Surrogate-model predictions

{"compound": "K(110) on NbC(110) (rock salt structure)", "method": "ML-predicted r2SCAN+rVV10", "remark": "this method has passed no lab check, and failed one on pairs that react", "ideal work of separation [J m-2]": 1.1}